ML-HSE06 with spin–orbit coupling predicts that In0.1875Ga0.8125As/Al0.25Ga0.75As0.5625Sb0.4375 on GaAs(001) (remark: this method failed a lab check) has a band offset VBM(In0.1875Ga0.8125As) − VBM(Al0.25Ga0.75As0.5625Sb0.4375) of -0.40 eV. ML-r2SCAN with HSE06 band edges predicts that ErAu2 on InGaP2 (001) (remark: this method failed a lab check; 4f levels left out) has an electron injection barrier of 0.55 eV. ML-r2SCAN+rVV10 predicts that InGa3Sb4 (P-43m) has an orientation-averaged linear expansion coefficient α(300 K) of 6.5 10⁻⁶/K. ML-r2SCAN+rVV10 gives hexagonal Cd (0001)/orthorhombic Ag2SO4 (011), fit 2 (remark: this method failed a lab check) a work of interfacial separation of 0.98 J m⁻². ML-r2SCAN meta-GGA predicts that BaLa3InC30 (Cm) has a resistivity ρ at 300 K of 13.7 μΩ·cm. ML-HSE06 on a learned potential's paths gives vacancy-mediated O self-diffusion in Ca3O7Ti2 (I4/mmm, no. 139) (ion charge: -2, path: the easiest) an activation energy for migration of 0.62 eV. ML-PBEsol+U predicts that F12MnO2Tl2Zr3 (Imm2, no. 44) has a total (electronic + ionic) dielectric constant of 21.2. ML-r2SCAN+rVV10 gives rhombohedral Al2O3 (01-12)/rhombohedral KNdTe2 (10-11) (remark: this method failed a lab check) a work of interfacial separation of 0.55 J m⁻². ML-r2SCAN meta-GGA gives B4Be4Mo3 (I4/mmm, no. 139) a modulus of elasticity in shear of 180 GPa. ML-r2SCAN meta-GGA gives AuHf2Zn6 (P-3m1, no. 164) a resistivity ρ at 300 K of 40.2 μΩ·cm. ML-HSE06 hybrid DFT gives the Fe23O32 (001) surface (C2/m, no. 12) (from the bulk band edges) an IP of 5.50 eV. ML-r2SCAN meta-GGA predicts that a dilute Ti dopant in fcc Cu has an enthalpy of dissolution of the solute from its elemental form of 0.26 eV. ML-r2SCAN meta-GGA predicts that B13C3N12 (P-6) has an E_f of -1.12 eV atom⁻¹. ML-r2SCAN meta-GGA gives the S–Ta antisite pair in STa6 (C2/c, no. 15) (charge: 0) a defect formation energy E_form of a closely spaced antisite pair of 2.51 eV. ML-r2SCAN meta-GGA gives Cd5OSe4 (Pmma, no. 51) a total (electronic + ionic) dielectric constant of 12.3. ML-HSE06 hybrid DFT predicts that Li3O19VY6Zn6 (Pc, no. 7) has an ε_∞ of 3.78.